ML estimates for materials that may not exist

We ran ML-r²SCAN+rVV10 with HSE06 band edges on palmierite-type strontium orthovanadate (01-12)/trigonal gallium phosphate (0001), fit 2 and found that its VBO (Sr3V2O8 relative to GaPO4) is 1.0 eV.